Crystal; Symmetry; Functional; Conduction spin splitting [meV]
KAg2VS4; P1, No. 1; ML-r²SCAN+SOC; 0.1